# Predictions of a model fitted to DFT (not simulated directly)

CsFrNaAs (P$\bar{3}$m1) / ML-r2SCAN+rVV10 / effective mass of holes 2.85 m_e
Na$_7$Np$_4$Tl$_4$AgO$_{20}$ (Immm) / ML-r2SCAN meta-GGA / effective mass of holes 4.7 m_e
ReRu2IrSi6 (Pbcn) / ML-r2SCAN meta-GGA / effective mass of holes 0.47 m_e
RbNaCuF$_6$ (Cm) / ML-r2SCAN meta-GGA / effective mass of holes 16.0 m_e
Gd$_5$V$_2$O$_{12}$ (C2) / ML-r2SCAN+U / effective mass of holes 9.2 m_e
KIO3 (R3m) / ML-r2SCAN meta-GGA / effective mass of holes 0.83 m_e
Ca2AlInGa2S8 (P31m) / ML-r2SCAN meta-GGA / effective mass of holes 2.14 m_e
Sn2SeS (I-42d) / ML-r2SCAN meta-GGA / effective mass of holes 0.55 m_e
HgAl$_2$Te$_4$ (I$\bar{4}$) / ML-r2SCAN+rVV10 / effective mass of holes 0.70 m_e
Er$_2$ZrS$_5$ (Pnma) / ML-r2SCAN meta-GGA / effective mass of holes 0.69 m_e
NaBaCoF$_6$ (P2$_1$/c) / ML-r2SCAN+U / effective mass of holes 34 m_e
Sr$_2$As$_6$O$_{17}$ (P2/m) / ML-r2SCAN meta-GGA / effective mass of holes 4.4 m_e
zinc zirconate (ZnZrO$_3$) (Pc) / ML-r2SCAN meta-GGA / effective mass of holes 2.85 m_e
CsLu5S8 (C2/m) / ML-r2SCAN+rVV10 / effective mass of holes 1.12 m_e
Zn(NH$_3$)$_2$(NH$_2$)Cl (Pmn2$_1$) / ML-r2SCAN+rVV10 / effective mass of holes 3.6 m_e
AgGaSeO (R3m) / ML-r2SCAN+rVV10, averaged at 300 K / mean hole effective mass m$_h$* 0.68 m_e